crystal, space group, method, K0 [GPa]
orthorhombic Pt4Y2La, Immm, ML-r2SCAN, 110
monoclinic In2CuF8, C2/m, ML-r2SCAN, 86
rhombohedral Sc3Te, R-3m, ML-r2SCAN, 63
Y5IrNi, Cc, ML-r2SCAN, 58
tetragonal Pb3SnGa5La3Ca2, P4/mmm, ML-r2SCAN+rVV10, 52
rhombohedral Zr4Y6SiN6, R-3m, ML-r2SCAN, 131
orthorhombic ordered K0.5Na0.5Ta0.5Nb0.5NiO4, Pmmn, ML-r2SCAN+U, 94
monoclinic BiZnTi3Y4C3, C2/m, ML-r2SCAN, 94
orthorhombic Ho3Lu2Ge10Pt5, Cmcm, ML-r2SCAN, 120
W2CH, P-3m1, ML-r2SCAN, 311
monoclinic ordered HgGa0.5Al0.5SbTe, Pm, ML-r2SCAN+rVV10, 46.6
triclinic Ba2Hf6Al11As3Pd4, P1, ML-r2SCAN, 94